Estimates, from a fitted model

For each compound: ML-estimated thermal conductivity κ [W m⁻¹ K⁻¹]; ML-estimated modulus of compression [GPa]; ML-estimated volume per atom [Å³]
Y4Sn3: 1.5, 63, 28.0
H6O5Se5I2: 1.3, 14.1, 17.96
Cs4Sm2Cd2O7: 1.2, 54, 20.9
Mn3Ge2S6 (space group P-31c): 2.4, 43.6, 20.3
Ge2Mg0.6Zn0.4Tb2: 11, 80, 21.9
BaCS3: 1.1, 26.2, 24.3
LiNb0.95Ta0.05O3: 3.8, 121, 10.60
Ca0.32Sm1.68CoO4: 2.1, 154, 12.57
Ce2Se2O7: 2.1, 83, 14.72
IrF4: 3.3, 31.6, 12.98
Cu0.88Ag0.092Li0.008InTe2: 2.5, 41.5, 29.9
HfCuSb: 16, 108, 18.43
Br8Li6Zn: 0.79, 22.6, 22.3
KBiSO2: 1.6, 36.1, 20.5
RbTl3Te2: 0.46, 17.9, 35.9
Fe0.05Ti0.98Se2: 3.4, 38.2, 21.5
In2S7Se2: 1.2, 20.9, 24.7
MnCl: 2.7, 25.6, 21.0
Ag8GeO6: 1.0, 83, 15.07
K8Na3CoRu3F22: 1.6, 47.6, 14.61
Bi6Te9Si2Se4: 0.66, 40.1, 30.4
BeAl1.99Ni0.01O4: 31, 247, 8.10
Li8SiS6: 2.8, 40.6, 16.66
Ag14GeAs2Se12: 0.24, 42.1, 22.6